A Ba-on-K substitution ($\mathrm{Ba_{K}}$) in potassium carbonate (K$_{2}$CO$_{3}$) (space group #15) (at the chemical potential limit most favorable to the defect) was studied in ML-r²SCAN with HSE06 band edges (remark: further charges may be stable), where its formation energy for E$_{F}$ in the middle of the band gap equals -0.1 eV.